Properties predicted by machine learning for materials that may not exist (not simulated directly).

Within ML-r²SCAN, Fr4CsSr3OF13 (No. 2) is found to have an electron effective mass m* of 7.3 m0.
GaTaO4 (P2/c) was studied in ML-r²SCAN, where its electron effective mass m* equals 1.14 m0.
the Ca-V-Ni-Bi compound Ca2VNi3Bi3 (No. 9) was studied in ML-r²SCAN, where its electron effective mass m* equals 2.05 m0.
TlYGeS4 (No. 11) was studied in ML-r²SCAN+rVV10, where its electron effective mass m* equals 0.79 m0.
TlEuPO4 (No. 11) was studied in ML-r²SCAN+rVV10, where its electron effective mass m* equals 0.68 m0.
Within ML-r²SCAN+rVV10, C2H9Br4NaO3S (No. 2) is found to have an electron effective mass m* of 2.34 m0.
Within ML-r²SCAN, Ba26TmO26N (I4mm) is found to have an electron effective mass m* of 0.63 m0.
K14Cd16Te22Se (No. 156) was studied in ML-r²SCAN+rVV10, where its electron effective mass m* equals 0.206 m0.
Nb2Rh2SbBi (No. 122) was studied in ML-r²SCAN, where its electron effective mass m* equals 0.40 m0.
Within ML-r²SCAN, Ba3Sr2Sm10Pt5O25 (P4/mbm) is found to have an electron effective mass m* of 1.24 m0.
Within ML-r²SCAN, Rb4Hf6Ga2O3F28 (C2) is found to have an electron effective mass m* of 3.7 m0.
SrGe4O9 (No. 150) was studied in ML-r²SCAN, where its electron effective mass m* equals 0.38 m0.
Ba2CrSbO6 (Fm-3m) was studied in ML-r²SCAN+U, where its electron effective mass m* equals 0.44 m0.
Li2Ca2Nb4O13 (lithium calcium niobium oxide) (No. 139) was studied in ML-r²SCAN, where its electron effective mass m* equals 0.49 m0.
Within ML-r²SCAN, RuNOF3 (No. 41) is found to have an electron effective mass m* of 9.9 m0.
Ca8LaIn4Bi3Te15Se5 (No. 2) was studied in ML-r²SCAN+rVV10, where its electron effective mass m* equals 0.40 m0.
CuMgHgAlS4 (No. 4) was studied in ML-r²SCAN, without spin-orbit coupling, over all directions, where its electron effective mass m* equals 0.260 m0.
FrCrF3 (francium chromium fluoride) (No. 12) was studied in ML-r²SCAN+U+rVV10, where its electron effective mass m* equals 4.3 m0.
Within ML-r²SCAN+rVV10, K2Ca2PSb (P4mm) is found to have an electron effective mass m* of 0.39 m0.
Rb7O2BrCl2 (No. 119) was studied in ML-r²SCAN+rVV10, where its electron effective mass m* equals 0.44 m0.
scandium disilicate (No. 15) was studied in ML-r²SCAN+rVV10, where its electron effective mass m* equals 3.3 m0.
Cs2LaTa6O3Cl15 (P-31c) was studied in ML-r²SCAN+rVV10, where its electron effective mass m* equals 10.1 m0.
MgCl2·6H2O (No. 12) was studied in ML-r²SCAN+rVV10, where its electron effective mass m* equals 0.47 m0.
Cs2RbLi9H24N12 (No. 161) was studied in ML-r²SCAN, where its electron effective mass m* equals 0.52 m0.